Estimated by a model fitted to DFT

Task: estimate the estimated HSE06 result for a complex of an Y_Si substitution and Zn at a Si site in Si2N2O (Cmc21).
Answer: binding energy (positive if they attract) (Y_Si(-1) + Zn_Si(-2) → Y_Si–Zn_Si(-3)) -1.32 eV

Task: estimate the surrogate HSE06 result for the K_Hf-Se_O complex in monoclinic HfO2 (P21/c) (remark: shallow levels aren't counted).
Answer: distance of the +3/+1 level below the conduction band 4.22 eV

Q: What does ML-estimated HSE06 give for interstitial titanium diffusion in AlN (P63mc) (wurtzite, charge +4)?
A: The long-range migration barrier is 1.97 eV.

Task: estimate the surrogate HSE06 result for a nearest-neighbor pair of hafnium at a gallium site and a Cd_Ga substitution in wurtzite GaN.
Answer: binding energy of the pair in charge state 0 0.56 eV

Q: What does ML-estimated HSE06 give for the first-neighbour pair formed by substitutional Ti on the B site and the Sb-on-B substitution in bulk hexagonal BN?
A: The binding energy at E_F = the conduction band's bottom is 0.57 eV.

Task: estimate the estimated HSE06 result for one Sc atom in place of a host Al atom in the first coordination shell of one Na atom in place of a host Al atom in α-Al2O3.
Answer: complex binding energy for total charge +2 0.28 eV

Task: estimate the ML-estimated r2SCAN result for the +4 state of Fe_i in In2O3 (bixbyite).
Answer: diffusion barrier 1.31 eV

Task: estimate the ML-HSE06 result for Fe substituting for Si beside Be in place of one Hf atom in HfSiO4 (I41/amd).
Answer: energy lowering upon pairing, Be_Hf(-1) + Fe_Si(0) → Be_Hf–Fe_Si(-1) 1.52 eV

Task: estimate the ML-HSE06 result for substitutional Ba on the In site directly beside substitutional Sr on the Ga site in CuAu-I ordered InGaAs2 (an ordered alloy).
Answer: binding energy (positive if they attract) (Ba_In(-1) + Sr_Ga(-1) → Ba_In–Sr_Ga(-2)) -0.29 eV

Task: estimate the surrogate HSE06 result for a complex of bismuth replacing a silicon atom and a Si_C substitution in 4H-SiC.
Answer: energy lowering upon pairing, Bi_Si(-1) + Si_C(0) → Bi_Si–Si_C(-1) 0.28 eV

Task: estimate the estimated HSE06 result for the Cu-on-Ga substitution immediately neighbouring one Sn atom in place of a host Ga atom in monoclinic Ga2O3.
Answer: binding energy (positive if they attract) (between neutral defects) 2.94 eV

Task: estimate the surrogate HSE06 result for a nearest-neighbor pair of a Si atom at an interstitial site and Re in place of one Si atom in silicon (remark: shallow levels aren't counted).
Answer: location of ε(+1/0) above the valence band edge 0.76 eV

Task: estimate the ML-estimated HSE06 result for a V_O vacancy beside Sn on the Si site in quartz (SiO2) (P3221) (remark: shallow levels aren't counted).
Answer: ε(-1/-2) referenced to the valence band edge 7.49 eV

Q: What does ML-predicted HSE06 give for La_int carrying total charge +3 in zinc-blende GaSb?
A: The hopping barrier for long-range diffusion is 1.39 eV.

Task: estimate the surrogate HSE06 result for the Li_Zn-S_Se complex in zinc-blende ZnSe (F-43m).
Answer: binding energy for E_F pinned at the conduction band's bottom 0.18 eV

Q: What does surrogate HSE06 give for the first-neighbour pair formed by the Li-on-Hf substitution and substitutional Sr on the Hf site in HfZrO4 (Pc) (an ordered alloy)?
A: The binding energy (positive if they attract) (Li_Hf(-1) + Sr_Hf(0) → Li_Hf–Sr_Hf(-1)) is 1.67 eV.